Estimates, from a fitted model

For each compound: ML-estimated static dielectric constant; ML-estimated band gap [eV]; ML-estimated bulk modulus [GPa]; ML-estimated formation enthalpy [eV/atom]; ML-estimated atomic volume Ω [Å³]
Sr₃Nb₂CuO₉ (P-3m1) 35.2 2.5 143 -2.92 12.71
Tb0.1Bi0.9VO4 32.6 2.6 80 -2.06 13.82
Pb₀.₉₁Sn₀.₀₉Te (Fm-3m) 429 0.22 41.2 -0.36 33.1
Y₂Li₀.₈Cu₀.₂O₄ 13.3 2.9 122 -3.34 13.10
Na3CaSb5O10 9.8 3.1 34.6 -1.83 16.83
Ba₁.₇₅Sr₀.₂₅Ce₀.₀₁₈DyNbO₆.₀₄ 40.3 3.8 143 -3.42 15.07
Ca₂YbSbCe₀.₀₀₅₄La₀.₀₁₂₆O₆.₀₄ (Fm-3m) 18.1 3.5 143 -3.04 12.95
YTaTiS6 45.5 0.79 49.4 -1.54 20.9